A machine-learned model estimated all of the following values to approximate the stated functional; they are not calculations or measurements. Some random noise has been added.

Note on the Co(0001)-on-baddeleyite-type ZrO2(001) interface carrying C at an areal density of 3.7 nm^-2 (remark: this method failed a lab check: a work of adhesion's change between two substrates): work of separation with ML-predicted r2SCAN+rVV10 is 1.3 J/m2.
The value we adopt for the ML-predicted r2SCAN interfacial segregation energy of an interface between Sc2Sb and SiGe(001) containing the Fe_i defect (remark: an idealized interface) is about -2.9 eV.
If ML-predicted HSE06 is used for a defect pair in MoS2 (P63/mmc) with Ga occupying one Mo site next to Br on the S sublattice, the resulting defect-pair binding energy (all species neutral, positive for attraction) is 1.83 eV.
We consider substitutional Te on the Si site sitting between the TiN film and the Si(001) surface (remark: an idealized interface), for which the ML-predicted r2SCAN dopant segregation energy is -2.8 eV.
In this work, the interface segregation energy (referenced to the dopant inside the semiconductor, negative if the best interface site attracts it) for Yb3Si5 on SiGe(001) with substitutional Sb on the Si site at the interface (remark: an idealized interface) at the ML-predicted r2SCAN level is about -1.05 eV.
Note on one Ta atom in place of a host Si atom with substitutional Nb on the Si site as its nearest neighbour in Si (Fd-3m) (remark: all defects neutral): pairwise binding energy with ML-predicted HSE06 is 2.4 eV.
With exchange and correlation described by ML-predicted r2SCAN+rVV10, the relaxed work of separation (cost per unit area of detaching the film, with the impurity on the more favourable face) for TiAl(101) on HfO2(-111) (baddeleyite structure) with Mg at 2.3 atoms per nm² trapped beneath the film (remark: this method failed a lab check: a work of adhesion's change between two substrates) is 0.99 J/m2.
For a system consisting of the W(110)-on-TiC(001) (rock salt structure) interface carrying 1/4 ML of H (remark: not checked against measurements), the ML-predicted r2SCAN relaxed separation energy per unit area is 3.24 J/m².
For the TiN(001)/TaN(001) (rock salt structure) junction incorporating 3.9e14 atoms/cm² of B (remark: this method has passed no lab check, and failed one on pairs that react), the ML-predicted r2SCAN+rVV10 work of separation after relaxation is about 2.9 J/m2.
